# Estimates from a network trained on simulations for possibly hypothetical materials (not calculations)

Au2RuF8 in P-1 (temp. 300 K) was studied in ML-r2SCAN+rVV10, where its frequency below which heat is carried (50%) equals 34.3 cm-1.